Approximate values: calculated results with some random noise added.

According to approximate r²SCAN with HSE06 band edges, the hole barrier for a WB/AlGaAs₂(110) stack (remark: this method failed its lab check) equals 1.28 eV.
For a vertical PtSeTe/W₀.₇₅Mo₀.₂₅S₂ heterostructure of monolayers, approximate r²SCAN+rVV10 with HSE06 band edges gives the electron barrier from the lower sheet into the upper as -0.02 eV.
According to approximate r2SCAN, the segregation energy (from the interior of Ge) for Na as an interstitial at the interface of Ge on Si(001) (1.69×10¹⁴ per cm²) equals about -0.06 eV.
This section concerns beryllium on a lattice site adjacent to a vacancy in diamond (carbon), whose binding energy (positive if they attract) (between neutral defects) in approximate HSE06 is about 4.8 eV.
The approximate r²SCAN with HSE06 band edges value of the hole barrier for an α-FeSi₂/AlSb(001) stack (remark: this method failed a lab check: a barrier's change between two contacts on one III–V crystal; this method failed a lab check: a barrier's change between two nitrides or other such compounds on Si or Ge) is about 1.38 eV.
For a Ni(111) coating on Ca-terminated CaTiO₃(010) (orthorhombic perovskite type) (remark: this method failed a lab check: a work of adhesion's change between two substrates), we find the approximate r²SCAN+rVV10 work of separation to be 1.3 J/m².
For reference, the approximate HSE06 + SOC shift of the electron barrier for Ga for Si in plane 2 (site 1, with 2 Ge and 2 Si as neighbours) at a contact of amorphous Ti0.33(Si,Ge)0.67 on Si0.5Ge0.5, sample 3 is 0.53 eV.
The table lists the approximate HSE06 transition level below conduction band (0/-2) for lanthanum-site silicon adjacent to hydrogen in an interstitial position in hexagonal lanthanum(III) oxide (P-3m1) as 0.8 eV.
If you need the segregation energy (from the interior of Si0.5Ge0.5) for the Cl interstitial at the interface between Si₀.₅Ge₀.₅ and the Si(111) substrate (0.65×10¹⁴ per cm²) (remark: the alloy is an ordered stand-in), approximate r2SCAN gives about 0.1 eV.
Estimated segregation energy (from the interior of Si0.5Ge0.5) for Sb in place of Ge or Si at the interface of Si0.5Ge0.5 on Ge(001) (0.78×10¹⁴ per cm²) (remark: the alloy is an ordered stand-in) (approximate r2SCAN): 0.09 eV.
We consider phosphorus-site nitrogen adjacent to a missing gallium atom in cubic gallium(III) phosphide (remark: N_P–v_Ga can rearrange into a lower defect; v_Ga can rearrange into a lower defect), for which the approximate HSE06 binding energy (positive if they attract) (between neutral defects) is about -0.25 eV.
Within the approximate HSE06 approximation, the binding energy (positive if they attract) (B_Ge(-1) + P_Ge(+1) → B_Ge–P_Ge(0)) for germanium-site boron adjacent to germanium-site phosphorus in zinc-blende Si₀.₅Ge₀.₅ (an ordered alloy) takes the value 0.1 eV.
Within the approximate HSE06 approximation, the binding energy (positive if they attract) (Fermi level at mid-gap) for nitrogen-site fluorine adjacent to fluorine in an interstitial position in wurtzite gallium(III) nitride (remark: F_i can rearrange into a lower defect) takes the value 2.60 eV.
In approximate HSE06, the binding energy (positive if they attract) (between neutral defects) associated with Sn on In's site next to Sn on In's site in CuAu-I ordered InGaAs2 (P-4m2, an ordered alloy) (remark: Sn_In–Sn_In(+2) can rearrange into a lower defect) is about -0.39 eV.
Using approximate HSE06, we find that the binding energy (positive if they attract) (between neutral defects) for indium-site titanium adjacent to an oxygen self-interstitial in bixbyite indium sesquioxide (Ia-3) is about 1.0 eV.
Turning to diffusion of carbon-site nitrogen via carbon vacancies in diamond-cubic carbon (Fd-3m, q=-1, unpaired electrons: 2) (remark: If the spin changes on the way, to 0 unpaired electrons, the barrier in r2SCAN could be as low as 5.76 eV; If the spin changes on the way, to 0 unpaired electrons, the barrier in HSE06 could be as low as 6.05 eV, or lower if opposite spins part), the approximate r2SCAN top of the highest hop in which the guest moves amounts to about 4.82 eV.
